Properties predicted by machine learning for possibly hypothetical materials:

We ran an ML model of a dielectric-dependent hybrid + SOC on β-In0.5Ga1.5O3/β-Ga2O3 on β-Al0.25Ga1.75O3(−201) (remark: this method failed a lab check) and found that its conduction band lineup (β-Ga<sub>2</sub>O<sub>3</sub> measured from β-In<sub>0.5</sub>Ga<sub>1.5</sub>O<sub>3</sub>) is 0.2 eV.
When the Sr<sub>x</sub>Pb<sub>1−x</sub>SnO<sub>3</sub> (x = 0.5)/LaScO<sub>3</sub> interface (substrate: Sr<sub>0.5</sub>Pb<sub>0.5</sub>SnO<sub>3</sub>(001)) is calculated with an ML model of a dielectric-dependent hybrid + SOC (remark: this method failed a lab check), the conduction band lineup (LaScO<sub>3</sub> measured from Sr<sub>0.5</sub>Pb<sub>0.5</sub>SnO<sub>3</sub>) is 2.4 eV.
When the β-Al<sub>0.75</sub>In<sub>0.5</sub>Ga<sub>0.75</sub>O<sub>3</sub>/β-(Al<sub>x</sub>Ga<sub>1−x</sub>)<sub>2</sub>O<sub>3</sub> (x = 0.75) interface (substrate: β-Al<sub>1.25</sub>In<sub>0.5</sub>Ga<sub>0.25</sub>O<sub>3</sub>(−201)) is calculated with an ML model of a dielectric-dependent hybrid + SOC (remark: this method failed a lab check), the conduction band lineup (β-Al<sub>1.5</sub>Ga<sub>0.5</sub>O<sub>3</sub> measured from β-Al<sub>0.75</sub>In<sub>0.5</sub>Ga<sub>0.75</sub>O<sub>3</sub>) is 0.9 eV.
When the β-Al<sub>x</sub>In<sub>1−x</sub>GaO<sub>3</sub> (x = 0.75)/β-(Al<sub>x</sub>Ga<sub>1−x</sub>)<sub>2</sub>O<sub>3</sub> (x = 0.75) interface (substrate: β-Ga<sub>2</sub>O<sub>3</sub>(−201)) is calculated with an ML model of a dielectric-dependent hybrid + SOC (remark: this method failed a lab check), the conduction band lineup (β-Al<sub>1.5</sub>Ga<sub>0.5</sub>O<sub>3</sub> measured from β-Al<sub>0.75</sub>In<sub>0.25</sub>GaO<sub>3</sub>) is 0.7 eV.
When the β-(Al<sub>x</sub>Ga<sub>1−x</sub>)<sub>2</sub>O<sub>3</sub> (x = 0.75)/β-AlGaO<sub>3</sub> interface (substrate: β-Al<sub>0.25</sub>Ga<sub>1.75</sub>O<sub>3</sub>(010)) is calculated with an ML model of a dielectric-dependent hybrid + SOC (remark: this method failed a lab check), the conduction band lineup (β-AlGaO<sub>3</sub> measured from β-Al<sub>1.5</sub>Ga<sub>0.5</sub>O<sub>3</sub>) is -0.4 eV.
When the SrGeO<sub>3</sub>/NaSbO<sub>3</sub> interface (substrate: LSAT(001)) is calculated with an ML model of a dielectric-dependent hybrid + SOC (remark: this method failed a lab check), the conduction band lineup (NaSbO<sub>3</sub> measured from SrGeO<sub>3</sub>) is 0.3 eV.
When the K<sub>x</sub>Na<sub>1−x</sub>TaO<sub>3</sub> (x = 0.5)/KTaO<sub>3</sub> interface (substrate: NdScO<sub>3</sub>(001)) is calculated with an ML model of a dielectric-dependent hybrid + SOC (remark: this method failed a lab check), the conduction band lineup (KTaO<sub>3</sub> measured from K<sub>0.5</sub>Na<sub>0.5</sub>TaO<sub>3</sub>) is -0.1 eV.
We ran an ML model of a dielectric-dependent hybrid + SOC on Ba0.5Pb0.5Hf0.5Ti0.5O3/SrSnO3 on Ba0.5Pb0.5Hf0.5Ti0.5O3(001) (remark: this method failed a lab check) and found that its conduction band lineup (SrSnO<sub>3</sub> measured from Ba<sub>0.5</sub>Pb<sub>0.5</sub>Hf<sub>0.5</sub>Ti<sub>0.5</sub>O<sub>3</sub>) is -0.6 eV.